| Crystal | Space group | Case | Theory | Remark | Transition level above valence band (+1/0) [eV] |
|---|---|---|---|---|---|
| cubic LiIn$_5$S$_8$ | F$\bar{4}$3m | tin-for-indium substitution | ML-r2SCAN with HSE06 band edges | further charges may be stable | 1.45 |
| orthorhombic CsHgTa$_3$O$_9$ | Pnma | native mercury interstitial | ML-r2SCAN with HSE06 band edges | further charges may be stable | 3.07 |
| tetragonal CaSO$_4$ | I4$_1$/a | vacant calcium site | ML-HSE06 hybrid DFT | further charges may be stable | 0.53 |
| monoclinic BaSiSbP | Cc | copper-for-silicon substitution | ML-HSE06 hybrid DFT | further charges may be stable | 0.13 |
| monoclinic FrOH·3H$_2$O | P2$_1$/c | potassium-for-francium substitution | ML-r2SCAN+rVV10 with HSE06 band edges | further charges may be stable | 1.50 |
| monoclinic CaZrSi$_2$O$_7$ | C2 | erbium-for-calcium substitution | ML-HSE06 hybrid DFT | further charges may be stable; 4f levels left out | 5.39 |
| Zn4MnSe4S | Imm2 | Eu on Mn's site | ML-HSE06 hybrid DFT | further charges may be stable | 0.85 |
| trigonal AlSiP | P3m1 | carbon-for-phosphorus substitution | ML-HSE06 hybrid DFT | further charges may be stable | 0.01 |
| Mg2HgCdSe4 | I-42m | Si on Cd's site | ML-r2SCAN+rVV10 with HSE06 band edges | further charges may be stable | 1.62 |
| Bi2O2Se | C2/c | interstitial H | ML-HSE06 hybrid DFT | further charges may be stable | 1.64 |
| orthorhombic Cd$_2$ZnO$_3$ | Imm2 | aluminum-for-zinc substitution | ML-HSE06 hybrid DFT | further charges may be stable | 1.24 |
| monoclinic Y$_3$ONSe$_2$ | C2/m | iodine-for-oxygen substitution | ML-HSE06 hybrid DFT | further charges may be stable | 2.83 |